crystal & case & method & ionization potential [eV] \\
\hline
pyroxene Ge$_2$MnO$_6$Sr & (110) face, from the bulk band edges & ML-r2SCAN+U & 5.7 \\